Q: What does ML-r²SCAN with HSE06's shift give for amorphous As65Te35 (remark: a learned potential made the glass; this method failed a lab check)?
A: The estimated Tauc gap is 0.67 eV.

Task: estimate the ML-r2SCAN result for cubic IrSbS [P2₁3].
Answer: electronic permittivity 14.5

Task: estimate the ML-r²SCAN+rVV10 result for a-In₂O₃–GeO₂–Ta₂O₅ (41.7 mol% In₂O₃, 42.5 mol% GeO₂, 15.7 mol% Ta₂O₅) (remark: a learned potential made the glass).
Answer: density 6.52 g/cm³

Q: What does ML-r2SCAN give for orthorhombic In₃Co [Immm]?
A: The bulk modulus is 66 GPa.

Task: estimate the ML-r2SCAN result for a neutral Cr vacancy in GaCr3Se5 [C2/m] (Cr-rich).
Answer: formation energy 2.31 eV

Task: estimate the ML-HSE06 result for a bismuth-on-potassium antisite (BiK) in rhombohedral K₃Ag₃Bi₂ [R-3m] (remark: further charges may be stable).
Answer: transition level above valence band (+1/0) 0.56 eV

Task: estimate the ML-r²SCAN+rVV10 result for B2 VTc (110) with a cubic CoSi (100) overlayer (remark: this method failed a lab check).
Answer: work of separation 4.54 J/m²

Task: estimate the ML-r2SCAN result for the (001) surface of GdIrAu [Imma].
Answer: adsorption energy of H2O by r2SCAN -0.99 eV

Task: estimate the ML-r2SCAN result for a neutral vacancy on the germanium sublattice (VGe) in orthorhombic CaGe₂O₅ [Pbam] (Ge-rich).
Answer: formation energy 9.94 eV

Task: estimate the ML-r2SCAN result for orthorhombic Sr₃Pd₄Zn₄ [Immm].
Answer: shear modulus 22.4 GPa

Q: What does ML-HSE06 give for nitrogen on the oxygen site (NO) in monoclinic Bi₂CuSbO₆ [P2₁/c] (remark: further charges may be stable)?
A: The transition level above valence band (0/-1) is 0.68 eV.

Q: What does ML-r²SCAN+rVV10 give for orthorhombic Ni₃FeTe₄Zn₄ [Amm2]?
A: The shear modulus is 30.5 GPa.

Task: estimate the ML-r²SCAN+rVV10 result for RbKCuP [P21/m] (temperature: 300).
Answer: mean lattice thermal conductivity with one isotope of each element at 300 K by the Boltzmann equation in r2SCAN 1.20 W/(m K)

Q: What does ML-r2SCAN give for a TiSb₂/BP (110) Schottky contact?
A: The interface energy is 1.62 J/m².

Q: What does ML-r2SCAN give for an YB₁₂/BAs (001) Schottky contact?
A: The interface energy is 1.73 J/m².

Q: What does ML-r²SCAN+rVV10 with HSE06 band edges give for orthorhombic Cu₂GeTe₃ (101) on top of hexagonal InN (10-10) (remark: this method failed a lab check)?
A: The electron barrier is -0.69 eV.

Q: What does ML-r2SCAN give for a HfOs/In₂AsP (001) Schottky contact?
A: The interface energy is 0.61 J/m².

Q: What does ML-HSE06 + spin-orbit coupling give for the GaAs–ZnSeTe (Te content 37.5%) heterointerface, pseudomorphic on InP(001) (remark: this method failed a lab check)?
A: The electron barrier from the first layer into the second is 0.54 eV.

Task: estimate the ML-r2SCAN result for tetragonal ordered SrRu₂Ga₁.₅Al₀.₅ [P-4m2].
Answer: shear modulus 35.6 GPa

Q: What does ML-r2SCAN give for the Ca–Zn exchange defect in cubic CaZn₇Se₈ [F-43m] (charge: 0)?
A: The energy to exchange two nearby atoms is 0.53 eV.

Task: estimate the ML-r2SCAN result for amorphous Ta53Fe28P19 (remark: a learned potential made the glass).
Answer: density 13.10 g/cm³

Task: estimate the ML-r2SCAN result for the (10-13) surface of HfZrCSb [P63mc].
Answer: work function 3.98 eV

Q: What does ML-r²SCAN with HSE06's shift give for a-Te₅₂As₄₀Se₈ (remark: a learned potential made the glass; this method failed a lab check)?
A: The estimated Tauc gap is 0.74 eV.

Q: What does ML-r2SCAN give for orthorhombic PrTa₄Sn₂Ru [Pmma]?
A: The formation energy is -0.28 eV per atom.